According to ML-r2SCAN+rVV10 with HSE06 band edges, CuZn(110) on TiO2(001) (anatase structure) has an electron barrier of 0.2 eV.

According to ML-r2SCAN with hybrid band edges, amorphous GeO2 on GaN (remark: a learned potential made the glass; this method failed a lab check) has an electron barrier of 0.9 eV.

According to ML-r2SCAN+rVV10 with HSE06 band edges, orthorhombic CaTiO3(001) contacted by cubic Ir(110) (remark: this method failed a lab check) has an electron barrier of 0.7 eV.

According to ML-r2SCAN+rVV10, monoclinic Ag2GaTe3 (No. 12) has a bulk modulus of 34 GPa.

At the ML-DFT-r2SCAN level, tetragonal FeZrNb2 (No. 123) shows a shear modulus of 42 GPa.

According to ML-r2SCAN with HSE06's shift, non-crystalline SiMgON (31.5 at.% Si, 5.6 at.% Mg, 51.6 at.% O and 11.3 at.% N) (remark: a learned potential made the glass; this method failed a lab check) has a predicted Tauc gap of 5.9 eV.

At the ML-DFT-r2SCAN level, VPt3 on AlGaN2(10-10) shows an interface energy of 1.6 J/m².

According to ML-r2SCAN+rVV10 with HSE06 band edges, the zircon-type ZrSiO4(110)/cubic Ge(111) heterointerface has a valence offset (film less substrate) of -4.7 eV.

According to ML-DFT-r2SCAN, a single C ↔ Zr site swap in trigonal Tl2Zr4C3 (No. 164) (charge: 0) has an energy to exchange two nearby atoms of 9.4 eV.

At the ML-r2SCAN+rVV10 level, trigonal ordered Mg1.5Cd0.5SeBr2 (No. 164) shows a mean lattice thermal conductivity with one isotope of each element at 300 K by the Boltzmann equation in r2SCAN of 2.6 W/(m K).

At the ML-HSE06 + spin-orbit coupling level, the interface of MgTe0.8125Se0.1875 with Mg0.3125Hg0.6875Te (substrate: CdTe(110)) (remark: this method failed a lab check) shows a hole barrier from the first layer into the second of -0.8 eV.

According to an ML model of the study of a defect (r2SCAN, against HSE06's band edges), Al on Ge's site in MgBeGe2AsP3 (Cc) (remark: further charges may be stable) has a defect's formation energy in mid-gap, under the growth that favours it of 0.3 eV.

At the ML-HSE06 + spin-orbit coupling level, the interface of Al0.5625In0.4375As with Al0.8125Ga0.1875As0.875P0.125 (substrate: InP(001)) (remark: this method failed a lab check) shows a hole barrier from the first layer into the second of 0.0 eV.

At the ML-DFT-r2SCAN level, orthorhombic Y3Ta3Co4Si4Ni2Sn2 (No. 31) shows an energy of formation of -0.6 eV/atom.

At the ML-r2SCAN+rVV10 level, the (100) surface of Ni6InTe2 (I-4m2) shows a surface energy of 1.1 J/m2.

According to ML-r2SCAN with hybrid band edges, the amorphous Y0.7Hf0.3ON0.43/GaN insulator-semiconductor interface (remark: a learned potential made the glass; this method failed a lab check) has an electron barrier of 1.1 eV.

At the ML-DFT-r2SCAN level, a dilute Zn solute in W (Im-3m) shows a heat of solution from its element of 1.2 eV.

According to ML-DFT-HSE06, F_Se in monoclinic Hf2SeO3 (No. 8) (remark: further charges may be stable) has a transition level above valence band (+1/0) of 3.2 eV.

According to ML-DFT-HSE06, monoclinic Ba3Li5KO6 (No. 11) has a predicted band gap of 4.6 eV.

At the ML-r2SCAN+rVV10 level, orthorhombic PdHoI4Br (No. 38) (remark: without LO-TO splitting) shows a top optical phonon of 220 cm-1.

According to ML-r2SCAN+rVV10 with HSE06 band edges, the tetragonal AgInS2(101)/cubic ZnS(110) heterointerface has a valence offset (film less substrate) of 0.5 eV.

According to ML-r2SCAN+rVV10 with HSE06 band edges, P63/mmc AgAlO2(11-20) on I4/mmm Ca4P2O(001) has a valence offset (film less substrate) of -1.9 eV.

According to ML-DFT-r2SCAN, Sc2MgIr5Cu2 (P4/mbm) has a plasma frequency of 3.9 eV.

At the ML-r2SCAN+rVV10 level, tetragonal FeAgSe2 (No. 122) (temperature: 300) shows a mean lattice thermal conductivity with one isotope of each element at 300 K by the Boltzmann equation in r2SCAN of 0.8 W/(m K).